Rough figures, taken from calculations and perturbed at random.

For reference, the approximate hybrid DFT (HSE06) metastable transition level below conduction band (-1/-2) for a Ge substitutional on Ga paired with a Ga vacancy (Ge_Ga–V_Ga) in beta-gallium oxide is about 2.09 eV.
If approximate r2SCAN+rVV10 with HSE06 band edges is used for a vertical MoS₂/HfSe₂ heterostructure of monolayers, the resulting electron barrier from the lower sheet into the upper is 0.92 eV.
The approximate hybrid DFT (HSE06) binding energy (positive if they attract) (between neutral defects) for a Li substitutional on Al paired with an Y substitutional on Al (Li_Al–Y_Al) in AlN (aluminum nitride) is 0.1 eV.
Estimated metastable transition level below conduction band (-1/-2) for a C substitutional on Si paired with the O self-interstitial (C_Si–Oᵢ) in alpha-quartz silica (P3₂21, trigonal) (remark: C_Si–O_i(-2) is lower with its parts further apart) (approximate hybrid DFT (HSE06)): about 2.79 eV.
